These calculated values have been blurred a little, so none is exact.

The approximate r2SCAN data give the segregation energy from bulk Ge for GaAs on Ge(110) with Si incorporated on Ge sites at the interface (1.46×10¹⁴/cm²) as -0.1 eV.
We consider Zr on Al's site next to interstitial N in wurtzite AlN (P63mc), for which the approximate HSE06 binding energy Eb (neutral defects, isolated defects minus complex) is 3.5 eV.
Evaluating the monovacancy formation energy for Pd migration by the vacancy mechanism in Ru (P63/mmc, hcp, on Ru's site, paired with a vacancy of Ru) with approximate r2SCAN gives 2.7 eV.
We consider In substituting for Si in atomic plane 3 of the interface between amorphous Ni0.50(Si,Ge)0.50 and Si0.5Ge0.5 (site 1, coordinated by 1 Ge and 3 Si, sample 3), for which the approximate r²SCAN (VASP, relaxed, k points: 4, spin orbit: False) bulk-to-site segregation energy is -0.40 eV.
Based on approximate r²SCAN+rVV10 with HSE06 band edges, the valence band step from WS2 to In2Se3-tet for a vertical WS2/In2Se3-tet heterostructure of monolayers (remark: this method failed a lab check: barrier for holes) is estimated at 1.0 eV.
The approximate r2SCAN data give the ΔEm for 3D migration for H diffusing interstitially in tetragonal TiSrO3 (q=+1) as about 0.6 eV.
Note on orthorhombic LaYO3 (001) covered by cubic NdSe (100) (remark: this method failed a lab check: a barrier's change between two metals on one substrate; 4f levels left out): n-type Schottky barrier height with approximate r²SCAN+rVV10 with HSE06 band edges is about 2.6 eV.
Evaluating the conduction band step from AlNbO4 to GaSe for P-6m2 GaSe(0001) on C2/m AlNbO4(20-1) with approximate r²SCAN+rVV10 with HSE06 band edges gives about -1.39 eV.
For the highest saddle-point energy for solute jumps for Te-vacancy-assisted migration of Te-site Se in zinc-blende ZnTe (q=+2), the approximate HSE06 value is 1.2 eV.
The approximate HSE06 data give the metastable (1-/2-) double acceptor level above the valence band for the Ga_{Al} defect in alpha-Al2O3 (R-3c) (remark: some electrons of Ga_Al(-2) may be the host's own) as 7.07 eV.
Question: For the interface of BaZrO3 with LaLuO3, strained to LaInO3 (001) (remark: this method failed a lab check: barrier for electrons), what is the conduction band step from BaZrO3 to LaLuO3 in approximate dielectric-dependent hybrid + spin-orbit coupling? Answer: 2.33 eV.
As for Sb_{Si}-V_{Si} in c-Si, the binding energy Eb (Fermi energy at mid-gap, isolated defects minus complex) with approximate HSE06 comes out at 1.59 eV.
Density functional theory with approximate HSE06 puts the (2-/3-) triple acceptor level below the conduction band for N on O's site next to a vacancy of O in monoclinic HfO2 (P21/c) (remark: at or just beyond a band edge in HSE06) at about 0.0 eV.
